{"formula": "monolayer titanium trisulfide/zirconium nitride (100) interface", "xc": "ML-r2SCAN+rVV10", "work of separation without relaxation [J m⁻²]": 2.78}
{"formula": "amorphous Zr0.6Al0.4O1.8 on InAs", "xc": "ML-r2SCAN with hybrid band edges", "remark": "a learned potential made the glass; this method failed a lab check", "conduction-band offset (insulator minus the semiconductor) [eV]": 3.21}